compound; functional; density [g/cm³]
a-Si0.54La0.46O1.77; an ML model of a learned potential; 4.36